Estimates for ideal, clean interfaces

Pb(111)/Cu3Ge(100) stack by estimated r2SCAN+rVV10 -> work of separation 1.55 J m-2
ScGe2(010)/BaNbO3(100) stack by estimated r2SCAN+rVV10 -> work of separation 1.88 J m-2
BaNb4O6(001)/YMg(100) stack by estimated r2SCAN+rVV10 -> work of separation 2.43 J m-2
ScB12(111)/LaMg3(111) stack by estimated r2SCAN+rVV10 -> work of separation 4.24 J m-2
ThTe(110)/Ag2GeS3(100) stack by estimated r2SCAN+rVV10 (remark: this method failed a lab check: work of separation) -> work of separation 1.33 J m-2
P63/mmc Mo2GaC(0001) on F-43m CdTe(111)B by estimated r2SCAN+rVV10 (remark: this method failed a lab check: work of separation) -> work of separation 2.85 J m-2
R32 Ni3Se2(10-11) on P-3m1 CaZn2P2(0001) by estimated r2SCAN+rVV10 (remark: this method failed a lab check: work of separation) -> work of separation 0.61 J m-2
PdGe(111)/PtSb(10-10) stack by estimated r2SCAN+rVV10 -> work of separation 1.6 J m-2
TaAs(001)/B13C2(01-12) stack by estimated r2SCAN+rVV10 -> work of separation 5.05 J m-2
I-4 Ti3Ge(110) on P2/c Lu2WO6(101) by estimated r2SCAN+rVV10 (remark: this method failed a lab check: work of separation) -> work of separation 2.6 J m-2
ZrIr3(100)/MgAu(110) stack by estimated r2SCAN+rVV10 -> work of separation 3.31 J m-2
Pnma SrRuO3(010) on Pm-3m TiTc(100) by estimated r2SCAN+rVV10 -> work of separation 5.26 J m-2
WSi2(001)/β-MoTe2(001) stack by estimated r2SCAN+rVV10 -> work of separation 0.85 J m-2
Cu(111)/PrPt2(111) stack by estimated r2SCAN+rVV10 -> work of separation 2.86 J m-2
P-421m BaTe3(001) on Ibam SiS2(010) by estimated r2SCAN+rVV10 -> work of separation 0.16 J m-2
C2/c Cu6Sn5(001) on Fm-3m Ir(111) by estimated r2SCAN+rVV10 -> work of separation 3.31 J m-2